Within ML-HSE06 hybrid DFT, the (011) surface of Na2RhH5 (Pnma) (from the bulk band edges) is found to have a valence band maximum below the vacuum level of 5.17 eV. SrRu(BiO3)2 (No. 148) was studied in ML-r2SCAN meta-GGA, where its electron effective mass m* equals 5.9 mₑ.